Predictions of a model fitted to DFT for materials that may not exist:

[ML-HSE] In₂Te₄O₁₁ [P2₁/c, no. 14], (100) surface plane, from the bulk band edges: ionization energy = 7.42 eV
[ML-HSE] SrMg₂F₆ [Pnma, no. 62], (010) surface plane, from the bulk band edges: ionization energy = 9.97 eV
[ML-HSE] Sr₂CaO₃ [C2/c, no. 15], (221̄) surface plane, from the bulk band edges: ionization energy = 4.59 eV
[ML-HSE] yttria (Y₂O₃) [C2/m, no. 12], (100) surface plane, from the bulk band edges: ionization energy = 6.62 eV